Approximate values from a learned model for real and hypothetical materials (not simulated directly).

ML-r²SCAN+rVV10 run on LiP₂Se₆V (P1) finished: equivalent Debye temperature for the first phonon frequency moment = 382 K
ML-DFT-r2SCAN run on GeN₄Y₂Zn (I4̄2m) finished: equivalent Debye temperature for the first phonon frequency moment = 668 K